Values estimated by a neural network for known or invented materials (not calculations).

* Ba8Pt5 (R-3m, no. 166), (01-12) facet: ML-RPBE DFT (RPBE) adsorption energy for H* -0.38 eV
* Ni2B on 3C-SiC(001): ML-r2SCAN meta-GGA specific interfacial energy 1.51 J m⁻²
* interface between TiN(001) and B-ended VB2(0001) (aluminium diboride type): ML-r²SCAN+rVV10 (remark: this method failed a lab check) W_sep 2.42 J m⁻²
* Y8PtSe4S3 (Pmmm, no. 47): ML-r2SCAN meta-GGA (remark: without LO-TO splitting) highest Γ-point phonon frequency 272 cm-1
* BaHgSe2 (Pmc21), La on Ba's site: ML-r²SCAN+rVV10 with HSE06 band edges (remark: further charges may be stable) (+1/0) defect level above the top of the valence band 1.48 eV
* RbCdGeAs2 (P-1, no. 2), (111) facet: ML-RPBE DFT (RPBE) adsorption energy for H* 0.45 eV
* Co2ReIrRu2W2 (Pmmm, no. 47): ML-r2SCAN meta-GGA heat of formation -0.03 eV/atom
* TbNiSn (Pnma): ML-r2SCAN meta-GGA bulk modulus B 98 GPa
* GaAs1−xSbx (x = 0.4375)/In0.25Ga0.75As0.5P0.5 interface on a (001) GaAs0.75Sb0.25 substrate: ML-HSE06+SOC (remark: this method failed a lab check) valence band offset of GaAs0.5625Sb0.4375 with respect to In0.25Ga0.75As0.5P0.5 0.56 eV
* melt-quenched amorphous Ta0.57Ge0.25S0.18: ML-r²SCAN+rVV10 (remark: a learned potential made the glass) formation energy -0.34 eV/atom
* amorphous Ge31Si5S64: ML-r²SCAN+D3 (remark: a learned potential made the glass) formation energy -0.32 eV/atom
* MgxCd1−xO (x = 0.1875)/AlN interface on a (0001) GaN substrate: ML-HSE06+SOC (remark: this method failed a lab check) valence band offset of Mg0.1875Cd0.8125O with respect to AlN 0.69 eV